Machine-learning estimates, not calculations

According to ML-estimated r2SCAN, Se diffusing interstitially in monoclinic zirconium dioxide (#14) (q=-2) has a migration barrier of 2 eV.
According to ML-predicted HSE06, a S substitutional on C adjacent to a Ga substitutional on C in 4H-silicon carbide has a complex binding energy (Ga_{C}⁻ + S_{C}⁰ → (Ga_{C}-S_{C})⁻, energy released on pairing) of 0.25 eV.
At the ML-HSE06 level, Sr on Ga's site next to interstitial Li in InGaZnO4 (P2/m) (an ordered alloy) shows a complex binding energy (Sr_{Ga}⁰ + Liᵢ⁺ → (Sr_{Ga}-Liᵢ)⁺, energy released on pairing) of 0.26 eV.
According to estimated HSE06, Co at an interstitial site adjacent to a Si substitutional on Hf in monoclinic hafnia (#14) has a complex binding energy (Fermi level at the host's own trapped hole's level, energy released on pairing) of 0.76 eV.
At the estimated HSE06 level, H at an interstitial site adjacent to a Li substitutional on Al in α-aluminum oxide (remark: shallow levels aren't counted) shows a (2+/+) charge transition level above the VBM of 0.3 eV.
At the ML-predicted HSE06 level, As on O's site next to Ti on Cu's site in Cu2O (Pn-3m) shows a complex binding energy (neutral defects, energy released on pairing) of 2.11 eV.
At the ML-estimated HSE06 level, a Hf substitutional on Ti adjacent to a Hf substitutional on Ti in anatase (titanium dioxide) shows a complex binding energy (neutral defects, energy released on pairing) of -0.05 eV.
At the surrogate HSE06 level, O on N's site next to interstitial Ni in wurtzite AlN (P63mc) (remark: shallow levels aren't counted) shows a (3+/2+) charge transition level above the VBM of 0.28 eV.
According to surrogate r2SCAN, diffusion of Zn-site Ni via Zn vacancies in zinc-blende ZnSe (#216) (q=-2) has a migration barrier of 1.3 eV.
At the ML-predicted HSE06 level, an I substitutional on Te adjacent to a Cl substitutional on Te in cubic ZnTe (zinc telluride) (#216) shows a complex binding energy (Fermi level at the conduction band minimum, energy released on pairing) of 0.6 eV.
According to estimated HSE06, Sc on Hf's site next to Si on Zr's site in HfZrO4 (Pc) (an ordered alloy) (remark: shallow levels aren't counted) has a (0/-) charge transition level above the VBM of 1.14 eV.
At the surrogate HSE06 level, a Sb substitutional on B adjacent to an I substitutional on N in zinc-blende boron nitride (remark: shallow levels aren't counted) shows a (+/0) charge transition level above the VBM of 4.19 eV.
At the estimated HSE06 level, C on O's site next to a vacancy of Si in alpha-quartz SiO2 (P3221) shows a complex binding energy (C_{O}⁰ + Va_{Si}⁰ → (C_{O}-Va_{Si})⁰, energy released on pairing) of 6.77 eV.
According to estimated HSE06, Hf diffusing interstitially in rhombohedral lithium tantalate (#161) (q=+4) has a migration barrier of 3.5 eV.
At the estimated HSE06 level, a W substitutional on In adjacent to a Fe substitutional on In in c-indium(III) oxide shows a complex binding energy (Fe_{In}⁰ + W_{In}³⁺ → (Fe_{In}-W_{In})³⁺, energy released on pairing) of 0.17 eV.
According to surrogate HSE06, an As substitutional on Sb adjacent to an Al substitutional on Ga in gallium antimonide-I has a complex binding energy (neutral defects, energy released on pairing) of 0.07 eV.
At the ML-predicted HSE06 level, a Sr substitutional on Ga adjacent to a Li substitutional on Ga in wurtzite gallium nitride (#186) shows a complex binding energy (Li_{Ga}²⁻ + Sr_{Ga}⁻ → (Li_{Ga}-Sr_{Ga})³⁻, energy released on pairing) of -0.73 eV.
According to ML-predicted HSE06, Br on O's site next to Ca on Ga's site in beta-Ga2O3 (C2/m) (remark: shallow levels aren't counted) has a (2+/+) charge transition level above the VBM of 0.42 eV.
According to ML-HSE06, vanadium at an interstitial site adjacent to substitutional Ti in diamond cubic silicon has a complex binding energy (Fermi level in the middle of the gap, energy released on pairing) of 0.46 eV.
According to ML-predicted HSE06, Mn at an interstitial site adjacent to a Mg substitutional on In in ZB indium phosphide has a complex binding energy (neutral defects, energy released on pairing) of 1.6 eV.
According to ML-HSE06, a Sr substitutional on Ga adjacent to an O substitutional on As in cubic gallium arsenide has a complex binding energy (neutral defects, energy released on pairing) of 2.67 eV.
According to surrogate HSE06, Li at an interstitial site adjacent to a vacant Si site in β-silicon nitride (#176) has a complex binding energy (Fermi level at the conduction band minimum, energy released on pairing) of 3.04 eV.
At the ML-predicted HSE06 level, a Ge substitutional on Mo adjacent to an Al substitutional on Mo in 2H-molybdenum disulphide (#194) (remark: shallow levels aren't counted) shows a (-/2-) charge transition level above the VBM of 0.43 eV.
At the surrogate HSE06 level, Ti on Zn's site next to interstitial Li in wurtzite ZnO (P63mc) (remark: shallow levels aren't counted) shows a (3+/2+) charge transition level below the CBM of 0.67 eV.